Surrogate-model predictions for known or invented materials:

ML-r2SCAN run on MnTiSb2O6 (Pnnm) (remark: without LO-TO splitting) finished: highest-frequency Γ mode without LO–TO splitting = 785 cm^-1
ML-r2SCAN+U run on Y2NiSiO6 (I-42d) (remark: without LO-TO splitting) finished: highest-frequency Γ mode without LO–TO splitting = 901 cm^-1
ML-r2SCAN+rVV10 run on NdBiGa2Te4 (P2/m) (remark: without LO-TO splitting) finished: highest-frequency Γ mode without LO–TO splitting = 149 cm^-1
ML-r2SCAN run on BaSrInTaO6 (R3) (remark: without LO-TO splitting) finished: highest-frequency Γ mode without LO–TO splitting = 826 cm^-1
ML-r2SCAN run on LiLa2ReO6 (P1) (remark: without LO-TO splitting) finished: highest-frequency Γ mode without LO–TO splitting = 737 cm^-1
ML-r2SCAN+rVV10 run on Ca4Zn2Hg3Te9 (P2_1/m) (remark: without LO-TO splitting) finished: highest-frequency Γ mode without LO–TO splitting = 228 cm^-1
ML-r2SCAN run on Cu2ZnSbS4 (I-42m) (remark: without LO-TO splitting) finished: highest-frequency Γ mode without LO–TO splitting = 314 cm^-1
ML-r2SCAN+rVV10 run on Cr3Cd2GaTe6Se2 (R-3m) (remark: without LO-TO splitting) finished: highest-frequency Γ mode without LO–TO splitting = 259 cm^-1
ML-r2SCAN run on Na5TcO6 (C2/m) (remark: without LO-TO splitting) finished: highest-frequency Γ mode without LO–TO splitting = 711 cm^-1
ML-r2SCAN run on Ti2V2W2Zn (I4/mmm) (remark: without LO-TO splitting) finished: highest-frequency Γ mode without LO–TO splitting = 307 cm^-1
ML-r2SCAN run on La3Sc10In11Cu (P1) (remark: without LO-TO splitting) finished: highest-frequency Γ mode without LO–TO splitting = 231 cm^-1
ML-r2SCAN run on Pr2YBi3WO12 (Cm) (remark: without LO-TO splitting) finished: highest-frequency Γ mode without LO–TO splitting = 794 cm^-1
ML-r2SCAN run on Sr4HfO6 (R-3c) (remark: without LO-TO splitting) finished: highest-frequency Γ mode without LO–TO splitting = 625 cm^-1
ML-r2SCAN run on lanthanum zirconium oxide (C2/c) (remark: without LO-TO splitting) finished: highest-frequency Γ mode without LO–TO splitting = 766 cm^-1
ML-r2SCAN run on BiMgTi(PO4)3 (R3c) (remark: without LO-TO splitting) finished: highest-frequency Γ mode without LO–TO splitting = 1200 cm^-1
ML-r2SCAN run on LiPr3USb3Br5O10 (P-1) (remark: without LO-TO splitting) finished: highest-frequency Γ mode without LO–TO splitting = 751 cm^-1
ML-r2SCAN+rVV10 run on KYCd2Te4 (P-3m1) (remark: without LO-TO splitting) finished: highest-frequency Γ mode without LO–TO splitting = 189 cm^-1
ML-r2SCAN+rVV10 run on BaSr3Sb2O (I4mm) (remark: without LO-TO splitting) finished: highest-frequency Γ mode without LO–TO splitting = 270 cm^-1
ML-r2SCAN run on SnTiO4 (P21/c) (remark: without LO-TO splitting) finished: highest-frequency Γ mode without LO–TO splitting = 799 cm^-1
ML-r2SCAN run on Ca2ZnMoO6 (P2_1/c) (remark: without LO-TO splitting) finished: highest-frequency Γ mode without LO–TO splitting = 792 cm^-1
ML-r2SCAN run on beryllium silicon nitride (I-42d) (remark: without LO-TO splitting) finished: highest-frequency Γ mode without LO–TO splitting = 932 cm^-1
ML-r2SCAN run on LiZn2GaO4 (Pmn2_1) (remark: without LO-TO splitting) finished: highest-frequency Γ mode without LO–TO splitting = 646 cm^-1
ML-r2SCAN run on TlSr2LaO4 (P4/mmm) (remark: without LO-TO splitting) finished: highest-frequency Γ mode without LO–TO splitting = 425 cm^-1
ML-r2SCAN+rVV10 run on ammonium fluoride-III (remark: without LO-TO splitting) finished: highest-frequency Γ mode without LO–TO splitting = 3321 cm^-1
ML-r2SCAN+rVV10 run on FrLaS2 (R-3m) (remark: without LO-TO splitting) finished: highest-frequency Γ mode without LO–TO splitting = 253 cm^-1
ML-r2SCAN run on OPt (P6/mmm) (remark: without LO-TO splitting) finished: highest-frequency Γ mode without LO–TO splitting = 625 cm^-1
ML-r2SCAN run on Ca2GaVO6 (P2_1/c) (remark: without LO-TO splitting) finished: highest-frequency Γ mode without LO–TO splitting = 795 cm^-1
ML-r2SCAN run on C2H3Cd2N3O5S (C2/c) (remark: without LO-TO splitting) finished: highest-frequency Γ mode without LO–TO splitting = 3589 cm^-1
ML-r2SCAN run on thallium(I) metaphosphate (Pnma) (remark: without LO-TO splitting) finished: highest-frequency Γ mode without LO–TO splitting = 1246 cm^-1
ML-r2SCAN run on Sr6Mg2ZnO9 (C2/c) (remark: without LO-TO splitting) finished: highest-frequency Γ mode without LO–TO splitting = 584 cm^-1
ML-r2SCAN run on Sr2MgN2 (I4/mmm) (remark: without LO-TO splitting) finished: highest-frequency Γ mode without LO–TO splitting = 621 cm^-1
ML-r2SCAN+U run on ZrVCr2O4 (Pc) (remark: without LO-TO splitting) finished: highest-frequency Γ mode without LO–TO splitting = 608 cm^-1